Rough figures, taken from calculations and perturbed at random

## alpha-Al2O3 in R-3c, F on O's site next to Ge on Al's site
approximate hybrid DFT (HSE06) results
remark: some electrons of F_O–Ge_Al(-3) may be the host's own; some electrons of F_O–Ge_Al(-4) may be the host's own
transition level below conduction band (-3/-4): 1.05 eV

## monoclinic ordered Hf0.5Zr0.5O2 in Pc, vacancy-Ta pair (v_Hf–Ta_Hf), alloy with ordered site occupancy
approximate hybrid DFT (HSE06) results
remark: the host may rearrange around Ta_Hf–v_Hf(0)
transition level below conduction band (0/-1): 3.65 eV

## ferroelectric orthorhombic hafnium oxide, Mg-Mg pair (Mg_Hf–Mg_Hf)
approximate hybrid DFT (HSE06) results
remark: Mg_Hf–Mg_Hf(-4) may not be converged
transition level below conduction band (-2/-4): 4.51 eV

## monoclinic gallium oxide, Hf-C pair (Hf_Ga–C_O)
approximate hybrid DFT (HSE06) results
transition level below conduction band (+1/-1): 1.16 eV

## α-quartz GeO2 in P3121, Si on Ge's site next to Y on Ge's site
approximate hybrid DFT (HSE06) results
remark: Si_Ge–Y_Ge can rearrange into a lower defect; the host may rearrange around Si_Ge–Y_Ge(+1); the host may rearrange around Si_Ge–Y_Ge(+2)
transition level below conduction band (+2/+1): 4.93 eV

## rhombohedral lanthanum aluminate, vacancy-Sr pair (v_O–Sr_La)
approximate hybrid DFT (HSE06) results
transition level below conduction band (0/-1): 1.09 eV

## bixbyite yttrium oxide, Si-Al pair (Si_Y–Al_Y)
approximate hybrid DFT (HSE06) results
remark: some electrons of Al_Y–Si_Y(-2) may be the host's own
transition level below conduction band (-1/-2): 0.12 eV

## monoclinic ZrO2 in P21/c, Ge on Zr's site next to Mg on Zr's site
approximate hybrid DFT (HSE06) results
transition level below conduction band (-2/-4): 1.26 eV

## wurtzite GaN in P63mc, In on Ga's site next to P on N's site
approximate hybrid DFT (HSE06) results
transition level below conduction band (+1/0): 3.43 eV

## hexagonal boron nitride, interstitial H
approximate hybrid DFT (HSE06) results
transition level below conduction band (+1/-1): 3 eV

## alpha-quartz SiO2 in P3221, Hf on Si's site next to P on Si's site
approximate hybrid DFT (HSE06) results
remark: Hf_Si–P_Si(-1) has rearranged away from the named sites; the host may rearrange around Hf_Si–P_Si(-1)
transition level below conduction band (+1/-1): 2.35 eV